Estimates, from a fitted model

Columns: ML-estimated band gap [eV]; ML-estimated Debye characteristic temperature [K]; ML-estimated enthalpy of formation [eV per atom]
K3Bi2Br9: 2.63 132 -1.29
Cl6Pb4Se: 2.89 149 -1.09
KBiP2O6: 3.72 301 -2.21
Eu2Hf2O7: 3.44 437 -3.71
LiZn2AlS4: 4.14 368 -1.27
PtBr2: 1.87 123 -0.32
chalcopyrite MgGeAs2: 1.50 296 -0.34
GeBi1.84Pr2.16Te7: 0.20 170 -0.86
RbBi(SO4)2: 4.04 286 -1.66
BaMnTeF: 1.81 222 -2.23
Li1.88Cs0.12MnS2O8: 6.21 423 -2.02
NiSiS: 0.71 516 -0.54
GeSe0.41S0.59: 1.39 244 -0.33
Ca2PBr: 2.61 315 -1.83
CuHg2InS4: 0.82 201 -0.41
Ba4NbGaO8: 3.82 341 -3.02
W0.9Mo0.1Se2: 1.60 236 -0.66
ZnSc2S2.84Se1.16 (space group Fd-3m): 1.84 330 -1.77
La0.9Nd2.1Zn2Sb3O14: 3.91 436 -2.53
BaTa2P2O11: 4.03 399 -2.97
PrNa2Bi2Ga3S10: 2.01 239 -1.02
Yb2W2O7 (space group Fd-3m): 0.98 400 -2.80
LaOBr0.9Cl0.1: 5.42 263 -3.38
CeIn0.98Ga0.02S2O: 1.58 276 -2.08
ZrTl1.2K0.8PbSe4: 1.18 166 -1.03
Al0.84In0.16N (space group P63mc, hexagonal): 4.47 758 -1.37
DyBr0.06Cl0.94O: 5.65 296 -3.43
Cs4Si(PSe3)4: 2.23 128 -0.75
Bi1.4Cl9Sb0.6Tl3: 2.77 139 -1.04
Rb2ZrBe2Br10: 3.89 134 -1.62
AlScMnS4: 2.64 363 -1.59
Al(IO3)3: 4.26 280 -0.88